A fitted model's guesses for materials that may not exist.

With ML-r²SCAN+rVV10 with HSE06 band edges, we obtain for the lithium phosphate (110) (lithiophosphate structure)/gold(001) interface an Ec − EF at the interface of 5.23 eV.
With ML-r²SCAN+rVV10 with HSE06 band edges, we obtain for the carbon(111) (diamond structure)/rhodium(001) interface an Ec − EF at the interface of 4.04 eV.